Predictions of a model fitted to DFT (not simulated directly).

| crystal | symmetry | case | theory | heat of solution from its element [eV] |
|---|---|---|---|---|
| In | I4/mmm | dilute S solute | ML-r²SCAN | 0.11 |
| Mn | Fm-3m | dilute Mo solute | ML-r²SCAN | 0.18 |
| Ge (germanium) | Fm-3m | dilute-limit As incorporation | ML-r²SCAN | 0.21 |
| Co (cobalt) | I-43m | dilute-limit Sr incorporation | ML-r²SCAN | 4.12 |
| Ag (silver) | - | dilute-limit Ru incorporation | ML-r²SCAN | 2.03 |
| Si (silicon) | Im-3m | dilute-limit Sn incorporation | ML-r²SCAN | 1.36 |
| Ti (titanium) | Cmce | dilute-limit Rh incorporation | ML-r2SCAN+rVV10 | -1.20 |
| Ni (nickel) | - | dilute-limit Se incorporation | ML-r²SCAN | 0.60 |
| Zr (zirconium) | P63/mmc | dilute-limit Ga incorporation | ML-r²SCAN | -0.88 |
| Sn (tin) | I41/amd | dilute-limit Ca incorporation | ML-r²SCAN | -1.11 |
| Nb (niobium) | - | dilute-limit Al incorporation | ML-r²SCAN | -0.75 |
| C (carbon) | P63/mmc | dilute-limit Ti incorporation | ML-r2SCAN+rVV10 | 4.46 |
| Al (aluminum) | - | dilute-limit Sn incorporation | ML-r²SCAN | 1.14 |
| Mo (molybdenum) | - | dilute-limit Au incorporation | ML-r²SCAN | 1.25 |
| Pd (palladium) | - | dilute-limit Pt incorporation | ML-r²SCAN | -0.10 |